Machine-learning estimates, not calculations

{"formula": "Nb4O5(100) [P4_2/nmc]/In(110) [I4/mmm] stack", "xc": "ML-r2SCAN+rVV10", "ideal work of separation [J/m^2]": 2.04}